Crystal & Symmetry & Case & Functional & Remark & Result \\
\hline
Li2ZrCl6 & R-3, rhombohedral & - & ML-HSE06 & - & high-frequency dielectric constant 3.1 \\
Li4Cu2Mo3Se3Cl9 & C2/c, monoclinic & temperature: 300 & ML-r2SCAN+rVV10 & - & r2SCAN-BTE orientationally averaged lattice thermal conductivity at 300 K in the isotopically pure limit 1.5 W m-1 K-1 \\
MgCdSnO4 & Imma & - & ML-r2SCAN & - & predicted bandgap energy 2.2 eV \\
Li2Dy2U3TeO16 & P2, monoclinic & - & ML-r2SCAN & - & formation enthalpy -3.0 eV/atom \\
SrBa2Al2N4 & C2, monoclinic & - & ML-r2SCAN & - & bulk modulus B0 87 GPa \\
Dy10Sn3As3 & P-62m, hexagonal & - & ML-r2SCAN+rVV10 & - & formation enthalpy -1.1 eV/atom \\
CaGeN2 & I-42d, tetragonal & Na atom occupying a Ca lattice site (Na_Ca) & ML-DD-RSH-CAM & further charges may be stable & ε(0/1−) − Ev 0.7 eV \\
cubic ZnS (100)/cubic BeS (110) interface & - & - & ML-r2SCAN+rVV10 with HSE06 band edges & - & valence band offset Ev(ZnS) − Ev(BeS) 0.6 eV \\
V(110) on BeAl2O4(101) (olivine structure) & - & - & ML-r2SCAN+rVV10 & this method failed a lab check & ideal work of separation 2.2 J m⁻² \\
Ba3LaAl2Sn3Ge & Amm2, orthorhombic & neutral Al-site vacancy (V_Al), Al-rich growth conditions & ML-r2SCAN & - & defect formation enthalpy ΔHf 0.8 eV \\
C2/m As2Te3(100) on P-1 In4Sn3O12(001) & - & - & ML-r2SCAN+rVV10 & this method failed a lab check & ideal work of separation 0.5 J m⁻² \\
interface of ZnxMg1−xSe (x = 0.8125) with AlAs1−xPx (x = 0.1875) grown on InP(001) & - & - & ML-HSE06 + SOC & this method failed a lab check & valence band offset Ev(Zn0.8125Mg0.1875Se) − Ev(AlAs0.8125P0.1875) -0.6 eV \\
BeAlB4 & P6/mmm, hexagonal & - & ML-r2SCAN & - & plasma frequency ωp 7.8 eV \\
Ru3B & P6322, hexagonal & (0001) face & ML-r2SCAN & - & surface energy per unit area 2.4 J m⁻² \\
Ba3Ca3HfBi2 & P3, trigonal & - & ML-r2SCAN & - & plasma frequency ωp 1.0 eV \\
a-Si0.81Al0.15La0.04OxNy (N/(N+O) = 0.54) & - & - & ML-r2SCAN+rVV10 & a learned potential made the glass & tensile modulus 169 GPa \\